## FrH$_{3}$Se$_{2}$O$_{6}$ in P2$_{1}$2$_{1}$2$_{1}$
ML-DFT (r2SCAN) results
electron effective mass: 3.2 electron masses

## Lu4Ti3O12 in Pc
ML-DFT (r2SCAN) results
electron effective mass: 6.7 electron masses